Estimated by a model fitted to DFT

theta-Al2O3, aluminum divacancy (Vac(Al)–Vac(Al)); ML-HSE06 (remark: shallow levels aren't counted); (+2/+1) double donor level above the valence band: 0.39 eV
HfO2 (Pca21), In on Hf's site next to Ti on Hf's site; ML-predicted HSE06 (remark: shallow levels aren't counted); (-1/-2) double acceptor level above the valence band: 3.95 eV